Neither calculated nor measured, every value below is a machine-learned model's estimate of what the named method would find. Some random noise has been added.

We report the ML-r2SCAN segregation energy (negative when the best interface site is more stable than a site inside the semiconductor) for one B atom in an interstitial position at the Ge(001) face beneath a layer of a-Al2Si2O7 (remark: an idealized interface; a learned potential made the glass) as -5.10 eV.
Based on ML-r2SCAN, the bulk-to-interface transfer energy (dopant energy at the best interface site minus that in the semiconductor) for S substituting for Ge at the Ge(110) face beneath a layer of Tl (hcp) (remark: an idealized interface) is estimated at -2.21 eV.
Result for one Be atom in place of a host Si atom at the interface of Pb (fcc) on Si(001) (remark: an idealized interface), ML-r2SCAN level, segregation energy (minimum dopant energy over interface sites minus its energy within the semiconductor): -1.3 eV.
If ML-r2SCAN is used for Zn at a site normally held by Si at the plane of contact between a-Sc0.9Hf0.1O1.55 and Si(001) (remark: an idealized interface; a learned potential made the glass), the resulting interfacial segregation energy is 0.17 eV.
Using ML-r2SCAN, we find that the best-site segregation energy for a substitutional Si atom at the interface that Ge(110) forms with Tl (remark: an idealized interface) is about 0.26 eV.
